Estimated by a model fitted to DFT

[ML-predicted HSE06] monoclinic gallium sesquioxide, Na dopant on a Ga site complexed with vanadium at an interstitial site (remark: shallow levels aren't counted): transition level above valence band (+3/+2) = 0.18 eV